ML estimates for possibly hypothetical materials.

crystal, method, remark, result
"glassy HfO2–TeO2 (87 mol% HfO2, 13 mol% TeO2)", ML-DFT (r2SCAN), a learned potential made the glass, static relative permittivity 18.7
"PbHfO3–Sr0.5Pb0.5Hf0.75Ti0.25O3 heterointerface, strained to NdGaO3 (001)", an ML model of a dielectric-dependent hybrid with spin–orbit coupling, this method failed a lab check, ΔEc (second layer relative to the first layer) 0.28 eV
"Sr0.5Pb0.5Zr0.75Ti0.25O3–LaLuO3 heterointerface, strained to LaLuO3 (001)", an ML model of a dielectric-dependent hybrid with spin–orbit coupling, this method failed a lab check, ΔEc (second layer relative to the first layer) 2.78 eV
"glassy TiO2–SiO2 (56 mol% TiO2, 44 mol% SiO2)", ML-hybrid DFT (HSE06), a learned potential made the glass, predicted energy gap including band tails 4.32 eV